Machine-learning estimates for possibly hypothetical materials (not calculations):

ML-r2SCAN+U predicts that SrSb2O4 (space group P42/mbc) has an electron mass parallel to the c-axis of 0.95 m_e. ML-r2SCAN meta-GGA predicts that Nb4Li2O11 (space group R-3c) has a c-axis hole mass mh,c of 4.0 m_e. ML-r2SCAN+rVV10 and r2SCAN predicts that ZnSr2P2 (space group Ibam) has a Fröhlich electron-phonon coupling parameter for holes of 1.21. ML-r2SCAN meta-GGA gives Rb3RuF6 (space group P-1) a bandgap pressure coefficient αP of -10 meV/GPa.